Q: What does ML-r2SCAN+rVV10 give for Ga₂MgTeSe₃ (space group P1, #1)?
A: The modulus of elasticity in shear is 20.1 GPa.

Task: estimate the ML-r2SCAN result for La3MgTi3Ag2GeSe13 (space group P2).
Answer: ΔHf -1.39 eV/atom

Task: estimate the ML-HSE06 result for Be₁₆Mg₇N₁₅ (space group C2/m, #12).
Answer: estimated band gap 1.96 eV

Q: What does ML-r2SCAN give for TaZr₄N₄ (110) (space group I4/m, #87)?
A: The vacuum work function is 2.76 eV.

Q: What does ML-r2SCAN give for In and Zr on each other's sites in InZrMg₂ (space group P4/mmm, #123) (charge: 0)?
A: The formation energy of a pair of neighbouring anti-site defects is 1.45 eV.

Q: What does ML-r2SCAN give for CuAg₂Li (space group Fm3̄m, #225)?
A: The K0 is 84 GPa.

Q: What does ML-r2SCAN+rVV10 give for N₁₇H₁₆O₅ (space group P1̄, #2)?
A: The ΔHf is -0.21 eV/atom.

Task: estimate the ML-r2SCAN result for La₃CaC₆ (space group R3c, #161).
Answer: plasma energy ħω_p (r2SCAN) 2.16 eV